{"compound": "ordered Cd₀.₅Zn₀.₅Te", "space_group": "I-42d", "system": "substitutional N impurity at the Te site (N_{Te})", "method": "an ML model of the study of a defect (r2SCAN+rVV10, against HSE06's band edges, with one trapped carrier's self-interaction removed)", "remark": "further charges may be stable", "defect's formation energy in mid-gap, under the growth that favours it [eV]": 2.1}
{"compound": "CsSm(CO3)2", "space_group": "C2/c", "system": "Ca on Cs's site, in the growth that favours it most", "method": "ML-r2SCAN with HSE06 band edges", "remark": "further charges may be stable", "formation energy with Fermi level in mid gap [eV]": 1.3}
{"compound": "MgSiO3", "space_group": "R-3", "system": "interstitial Si, in the growth that favours it most", "method": "ML-r2SCAN with HSE06 band edges", "remark": "further charges may be stable", "formation energy with Fermi level in mid gap [eV]": 5.7}
{"compound": "Bi₃O₂S₃", "space_group": "I4/mmm", "system": "H interstitial defect (Hᵢ)", "method": "an ML model of the study of a defect (r2SCAN+rVV10, against HSE06's band edges)", "remark": "further charges may be stable", "defect's formation energy in mid-gap, under the growth that favours it [eV]": 0.8}